Estimated by a model fitted to DFT

formula, space group, system, theory, result
SiC, P63mc, "Nb_Si + V_Si complex with charge -2, 4H", ML-r2SCAN, activation energy for migration 3.49 eV
BeO, -, "interstitial S atoms with charge +2, wurtzite", ML-r2SCAN, long-range migration barrier 1.3 eV
bixbyite Sc2O3, -, I atom at an interstitial site with charge +1, ML-predicted r2SCAN, migration enthalpy 1.53 eV
SrTiO3, I4/mcm, "F migration by the vacancy mechanism, tetragonal, on O's site, paired with a vacancy of O, charge +3", estimated r2SCAN, migration energy 0.69 eV